All results below come from a machine-learned surrogate that estimates what the named method would give; none is a calculation or measurement. Some random noise has been added.

Surrogate r2SCAN+rVV10 puts the relaxed separation energy per unit area for Ag(111) on TiN(001) (rock salt structure) with 5.1e14 atoms/cm² of C trapped beneath the film (remark: this method has passed no lab check, and failed one on pairs that react) at about 1.7 J/m2.
For the 1NN complex of an added Cl atom on top of the layer with the Ni_W substitutional defect in monolayer WSe2, the surrogate HSE06 pairing energy (isolated neutral defects minus neutral pair, positive if bound) is 1.59 eV.
Applied to one Mn atom in an interstitial position paired with Bi at a site normally held by C at nearest-neighbour distance in 3C-SiC (remark: all defects neutral), surrogate HSE06 gives the binding energy as 0.09 eV.
Applied to one C atom in an interstitial position and Mg substituting for Al in adjacent positions in the AlN (P63mc) lattice, surrogate HSE06 gives the pair binding energy (energy of the isolated neutral defects minus that of the neutral pair) as 2.7 eV.
Q: What is the surrogate r2SCAN best-site segregation energy (interface minus semiconductor interior) for interstitial vanadium at the interface between Zr3In and Si(001) (remark: an idealized interface)? A: -2.4 eV.
Based on surrogate HSE06, the pair binding energy (neutral charge states, negative if unbound) for an extra Ni atom between lattice sites adjacent to the Br-on-O substitution in HfSiO4 is estimated at 0.13 eV.
The surrogate r2SCAN prediction for the interface segregation energy of interstitial Sc at an interface site in the Ag/SiGe(001) stack (remark: an idealized interface) is -2.5 eV.
The short answer is that the surrogate HSE06 neutral-state binding energy for the first-neighbour pair formed by an interstitial C atom and one vanadium atom in place of a host Si atom in SiGe (F-43m) is about 2.2 eV.
Note that the surrogate r2SCAN film-substrate work of separation (including relaxation, with the impurity remaining on the surface where it is more stable) for an overlayer of Cu(111) on corundum-type Al2O3(0001) with Mn at 7.7 atoms per nm² at the buried interface (remark: not checked against measurements) is about 1.5 J/m².
With the surrogate r2SCAN+rVV10 functional, the relaxed work of separation for a film of W(110) on N-ended ε-TaN-type TaN(11-21) with 5.0 atoms/nm² of Si at the interface (remark: this method has passed no lab check, and failed one on pairs that react) works out to about 3.5 J/m2.
Result for Ru(0001) on tetragonal zirconia-type HfO2(001) with C impurities at 2.6e14 cm⁻² where the two meet (remark: not checked against measurements), surrogate r2SCAN level, relaxed work of separation (cost per unit area of detaching the film, with the impurity on the more favourable face): 1.0 J/m2.
